Estimates for ideal, clean interfaces

When a hexagonal Ru(0001)/chalcopyrite ZnSnSb2(110) stack is calculated with surrogate r²SCAN+rVV10 (remark: this method failed a lab check: work of separation), the ideal work of separation (W_sep) is 2.4 J/m2.

We ran surrogate r²SCAN+rVV10 on a hexagonal Nb3Se4(11-20)/hexagonal WSe2(0001) stack (remark: this method failed a lab check: work of separation) and found that its ideal work of separation (W_sep) is 0.2 J/m2.